According to ML-r2SCAN+rVV10, triclinic C$_{18}$Rb$_{6}$F$_{18}$N$_{2}$ (space group P$\bar{1}$) has a hole mass of 12 m_e.
According to ML-r2SCAN, trigonal Ca$_{16}$Ge$_{15}$SiO$_{48}$ (space group P3m1) has a hole mass of 3 m_e.
At the ML-r2SCAN+rVV10 level, orthorhombic C$_{6}$H$_{17}$SiN$_{3}$S$_{3}$ (space group Amm2) shows a hole mass of 5 m_e.
At the ML-r2SCAN level, monoclinic BiAgP$_{2}$O$_{7}$ (space group P2$_{1}$/c) shows a hole mass of 13 m_e.